At the ML-r²SCAN+U level, FeCoSi2O6 [I-4] shows a G-modulus of 33 GPa.
According to ML-r2SCAN meta-GGA, Sc7Sn2O6 [R-3m] has a G-modulus of 63 GPa.